Machine-learning estimates, not calculations

surrogate DFT-HSE06 gives chromium at an interstitial site complexed with arsenic-site sulfur (Cr_i–S_As) in GaAs a binding energy (positive if they attract) (Fermi level at mid-gap) of -0.1 eV.
ML-estimated DFT-HSE06 gives cobalt at an interstitial site complexed with germanium-site aluminum (Co_i–Al_Ge) in tetragonal GeO2 a binding energy (positive if they attract) (Al_Ge(-1) + Co_i(+2) → Al_Ge–Co_i(+1)) of 1.1 eV.
ML-predicted DFT-HSE06 predicts that Ba on Zr's site next to Ca on Zr's site in monoclinic ZrO2 (space group P21/c) has a binding energy (positive if they attract) (Ba_Zr(+1) + Ca_Zr(0) → Ba_Zr–Ca_Zr(+1)) of 1.45 eV.
ML-DFT-HSE06 predicts that Hf on Ga's site next to interstitial Li in wurtzite GaN (space group P63mc) has a binding energy (positive if they attract) (Hf_Ga(+1) + Li_i(+1) → Hf_Ga–Li_i(+2)) of -0.39 eV.
ML-predicted DFT-HSE06 predicts that Zn on Si's site next to interstitial N in α-quartz SiO2 (space group P3221) has a binding energy (positive if they attract) (Zn_Si(-2) + N_i(-1) → Zn_Si–N_i(-3)) of -1.53 eV.
estimated DFT-HSE06 gives fluorine at an interstitial site complexed with a substitutional lithium dopant (F_i–Li_Ge) in Ge a binding energy (positive if they attract) (Li_Ge(-1) + F_i(-1) → Li_Ge–F_i(-2)) of 1.03 eV.
ML-estimated DFT-HSE06 predicts that iron at an interstitial site complexed with aluminum-site beryllium (Fe_i–Be_Al) in rhombohedral perovskite LaAlO3 has a binding energy (positive if they attract) (between neutral defects) of 3.99 eV.
ML-predicted DFT-HSE06 gives a substitutional sulfur dopant complexed with a substitutional silver dopant (S_C–Ag_C) in C (space group Fd-3m) a binding energy (positive if they attract) (Ag_C(-2) + S_C(+1) → Ag_C–S_C(-1)) of 5.29 eV.
ML-estimated DFT-HSE06 gives sulfur-site oxygen complexed with tungsten-site lithium (O_S–Li_W) in tungstenite (WS2) (space group P6_3/mmc) a binding energy (positive if they attract) (Li_W(0) + O_S(0) → Li_W–O_S(0)) of 0.79 eV.
surrogate DFT-HSE06 predicts that nitrogen at an interstitial site complexed with silicon-site nitrogen (N_i–N_Si) in zinc blende SiGe (ordered alloy) has a binding energy (positive if they attract) (N_Si(-1) + N_i(-1) → N_Si–N_i(-2)) of 0.77 eV.
ML-predicted DFT-HSE06 predicts that B on Si's site next to Nb on C's site in 4H-SiC (space group P63mc) has a binding energy (positive if they attract) (B_Si(-1) + Nb_C(+1) → B_Si–Nb_C(0)) of 1.94 eV.
ML-DFT-HSE06 predicts that C on Al's site next to N on O's site in θ-Al2O3 (space group C2/m) has a binding energy (positive if they attract) (C_Al(+1) + N_O(+1) → C_Al–N_O(+2)) of 1.04 eV.
ML-estimated DFT-HSE06 gives lithium at an interstitial site complexed with gallium-site tantalum (Li_i–Ta_Ga) in beta-Ga2O3 a binding energy (positive if they attract) (Ta_Ga(+1) + Li_i(+1) → Ta_Ga–Li_i(+2)) of -0.35 eV.
estimated DFT-HSE06 predicts that lithium at an interstitial site complexed with phosphorus-site arsenic (Li_i–As_P) in InP has a binding energy (positive if they attract) (between neutral defects) of 0.02 eV.
ML-estimated DFT-HSE06 predicts that indium-site copper complexed with indium-site aluminum (Cu_In–Al_In) in bixbyite In2O3 has a binding energy (positive if they attract) (Al_In(0) + Cu_In(-1) → Al_In–Cu_In(-1)) of 0.14 eV.
ML-predicted DFT-HSE06 gives boron-site zirconium complexed with boron-site silicon (Zr_B–Si_B) in hexagonal BN a binding energy (positive if they attract) (Si_B(-1) + Zr_B(0) → Si_B–Zr_B(-1)) of 1.48 eV.